Values estimated by a neural network for materials that may not exist.

K2MnSi2S6 [Cc, monoclinic] / ML-r2SCAN / average electron effective mass: 7 m_e